## Mg3ZrZn4 [P4/mmm]
ML-r2SCAN meta-GGA results
lowest free-carrier plasma energy: 4.15 eV

## CoPd5Pt6 [Immm]
ML-r2SCAN meta-GGA results
lowest free-carrier plasma energy: 4.85 eV

## Pd7Ca2 [P-3m1]
ML-r2SCAN meta-GGA results
lowest free-carrier plasma energy: 2.69 eV

## Ca3Mg2Zn4Co3Ru3 [I-4m2]
ML-r2SCAN meta-GGA results
lowest free-carrier plasma energy: 1.82 eV

## Ti2Mn3Si4 [Cmce]
ML-r2SCAN meta-GGA results
lowest free-carrier plasma energy: 1.72 eV

## Ca6Y6CoNi10Ru [C2/m]
ML-r2SCAN meta-GGA results
lowest free-carrier plasma energy: 1.73 eV

## Mg8PtAu2 [C2/m]
ML-r2SCAN meta-GGA results
lowest free-carrier plasma energy: 5.41 eV

## La5Sb2Ge2 [Cmce]
ML-r2SCAN meta-GGA results
lowest free-carrier plasma energy: 1.39 eV